Calculated results with some random noise added

Compound & System & Theory & Binding energy (positive if they attract) (Ti_Ga(+1) + Zn_Ga(-1) → Ti_Ga–Zn_Ga(0)) [eV] \\
\hline
β-Ga2O3 & Zn substituting for Ga and the Ti-on-Ga substitution on neighbouring sites & approximate HSE06 & 0.18 \\